Estimates, from a fitted model

For each compound: ML-estimated highest phonon frequency [cm⁻¹]; ML-estimated Debye characteristic temperature [K]
cubic Ni2Ge (Fm-3m, No. 225) 283, 330
Ca3O7P2 1092, 500
BAs0.7P0.3 783, 720
RhPO4 1096, 490
Nb2Cu4O9 840, 380
AgNaN2 1389, 270
Tb4S3As2 276, 280
LiBI4 639, 120
As1.1Sb0.9O3 798, 240
K0.8Rb0.2V4O10 1059, 390
cubic La2Mg3Si3O12 (Ia-3d, No. 230) 1003, 570
TlBSb2 585, 210
BaYb2FeO5 661, 340
Ta6Na3N11 794, 400
Li2K2Ge5O12 967, 400
Al1.51Cr0.49O3 805, 880